# Neural-network predictions for known or invented materials

[ML-DFT (r2SCAN)] Th2La6Ge5Te5 (space group P4_1): volume-normalised absorption cross-section of a small spherical particle in water over 400–700 nm = 11 μm²/μm³
[ML-DFT (r2SCAN)] BaMn2Si (space group F-43m): volume-normalised absorption cross-section of a small spherical particle in water over 400–700 nm = 17 μm²/μm³
[ML-DFT (r2SCAN)] K6GaRu5 (space group Immm): volume-normalised absorption cross-section of a small spherical particle in water over 400–700 nm = 17 μm²/μm³
[ML-DFT (r2SCAN)] LaGaAgPd3 (space group P2221): volume-normalised absorption cross-section of a small spherical particle in water over 400–700 nm = 19 μm²/μm³